* AlAs0.75P0.25/Al0.125Ga0.875As on GaP(001): ML-HSE06+SOC (remark: this method failed a lab check) valence band offset Ev(first layer) − Ev(second layer) -0.7 eV
* InAs/InAs0.8125Sb0.1875 on GaSb(001): ML-HSE06+SOC (remark: this method failed a lab check) valence band offset Ev(first layer) − Ev(second layer) -0.2 eV
* GaN/Mg0.1875Zn0.8125O heterojunction (substrate: Al0.8125Ga0.1875N(0001)): ML-HSE06+SOC (remark: this method failed a lab check) valence band offset Ev(first layer) − Ev(second layer) 0.1 eV
* Ge/Al0.5625Ga0.4375As heterojunction (substrate: ZnSe0.9375Te0.0625(001)): ML-HSE06+SOC (remark: this method failed a lab check) valence band offset Ev(first layer) − Ev(second layer) 0.9 eV
* MgS/Zn0.4375Cd0.5625Se heterojunction (substrate: In0.25Al0.75Sb(001)): ML-HSE06+SOC (remark: this method failed a lab check) valence band offset Ev(first layer) − Ev(second layer) -1.2 eV
* Si0.65625Ge0.21875Sn0.125/GaAs on GaAs(001): ML-HSE06+SOC (remark: this method failed a lab check) valence band offset Ev(first layer) − Ev(second layer) 0.2 eV
* InAs0.1875P0.8125/Ga0.25Al0.75As0.8125P0.1875 heterojunction (substrate: AlP(001)): ML-HSE06+SOC (remark: this method failed a lab check) valence band offset Ev(first layer) − Ev(second layer) 0.4 eV
* Al0.0625Ga0.9375N/Mg0.25Zn0.75O heterojunction (substrate: In0.25Ga0.75N(0001)): ML-HSE06+SOC (remark: this method failed a lab check) valence band offset Ev(first layer) − Ev(second layer) 0.2 eV